compound & space group & case & theory & surface formation energy [J/m2] \\
\hline
Sb5Cu4S10 & C2/m & (20-1) surface & ML-DFT-PBEsol & 0.3 \\